Machine-learning estimates, not calculations

crystal & system & theory & remark & result \\
\hline
theta-Al2O3 & nearest-neighbor pair of a Be atom at an interstitial site and substitutional N on the O sublattice & ML-estimated HSE06 & - & binding energy (positive if they attract) (Fermi level at the conduction band's bottom) 0.33 eV \\
ZB GaAs & C at a site normally held by Ga directly beside one In atom in place of a host Ga atom & surrogate HSE06 & - & binding energy of the complex formed via C_Ga(-1) + In_Ga(0) → C_Ga–In_Ga(-1) 0.2 eV \\
low quartz (SiO2) & Sr replacing a Si atom next to an O atom at an interstitial site & ML-estimated HSE06 & - & binding energy associated with Sr_Si(0) + O_i(0) → Sr_Si–O_i(0) 2.63 eV \\
3C-SiC & nearest-neighbour configuration of interstitial O and one Co atom in place of a host Si atom & ML-predicted HSE06 & shallow levels aren't counted & transition level for +1/0 relative to the VBM 0.86 eV \\